A fitted model's guesses for real and hypothetical materials (not first-principles results).

ML-DFT-HSE06 run on ZnBeS2 in I-42d finished: optical dielectric constant = 5.08